Machine-learning estimates, not calculations

Q: What does ML-DFT-HSE06 give for the (Sr(Zn) + v(Zn)) complex in B4 zinc oxide?
A: The binding energy (positive if they attract) (Sr_Zn(0) + v_Zn(-1) → Sr_Zn–v_Zn(-1)) is 0.64 eV.